Compound	Theory	Remark	Ideal work of separation [J/m2]
BL Mn2O	ML-r2SCAN+rVV10	this method failed a lab check	0.444
BL Co2BSe3	ML-r2SCAN+rVV10	this method failed a lab check	0.355
BL Mg3Ge2O5(OH)4	ML-r2SCAN+rVV10	this method failed a lab check	0.348
BL IrNiTe4	ML-r2SCAN+rVV10	this method failed a lab check	0.747
bilayer Li2WSe4	ML-r2SCAN+rVV10	this method failed a lab check	0.205
bilayer SSe2	ML-r2SCAN+rVV10	this method failed a lab check	0.278
BL Zr3S2	ML-r2SCAN+rVV10	this method failed a lab check	0.439
bilayer Cd2Ga2Se5	ML-r2SCAN+rVV10	this method failed a lab check	0.274
BL TaSe2Br2	ML-r2SCAN+rVV10	this method failed a lab check	0.231
bilayer V2AgF12	ML-r2SCAN+rVV10	this method failed a lab check	0.259
BL CoC2Te2O6F6	ML-r2SCAN+rVV10	this method failed a lab check	0.312
bilayer TaTe2	ML-r2SCAN+rVV10	this method failed a lab check	0.413
BL Cr(OH)2	ML-r2SCAN+rVV10	this method failed a lab check	0.701
BL MgMoTeO6	ML-r2SCAN+rVV10	this method failed a lab check	0.513
Sb2S3 bilayer (space group No. 2)	ML-r2SCAN+rVV10	this method failed a lab check	0.291
BL TaFe2Te3	ML-r2SCAN+rVV10	this method failed a lab check	0.340
bilayer MnCl2	ML-r2SCAN+rVV10	this method failed a lab check	0.188
bilayer Td-FeS2	ML-r2SCAN+rVV10	this method failed a lab check	0.494
BL ZrTe2	ML-r2SCAN+rVV10	this method failed a lab check	0.323
BL NaSbO2	ML-r2SCAN+rVV10	this method failed a lab check	0.317
BL LiNb2Se4	ML-r2SCAN+rVV10	this method failed a lab check	0.383
BL Zr2NbTe2	ML-r2SCAN+rVV10	this method failed a lab check	0.414
BL ThTeSe4	ML-r2SCAN+rVV10	this method failed a lab check	0.273
BL ScO(OH)	ML-r2SCAN+rVV10	this method failed a lab check	0.713
BL SnBi2S4	ML-r2SCAN+rVV10	this method failed a lab check	0.280
BL FeCl2	ML-r2SCAN+rVV10	this method failed a lab check	0.207
bilayer GaSiTe3	ML-r2SCAN+rVV10	this method failed a lab check	0.271
BL TeOI	ML-r2SCAN+rVV10	this method failed a lab check	0.261
BL La2HI2	ML-r2SCAN+rVV10	this method failed a lab check	0.237
BL TaIrTe4	ML-r2SCAN+rVV10	this method failed a lab check	0.353
BL NaW2O2Br6	ML-r2SCAN+rVV10	this method failed a lab check	0.242
BL CrZrTe3	ML-r2SCAN+rVV10	this method failed a lab check	0.338